Surrogate-model predictions

Formula  Theory  Work of separation [J/m²]
Pt(100) on TiRu(110)  ML-r²SCAN+rVV10  5.52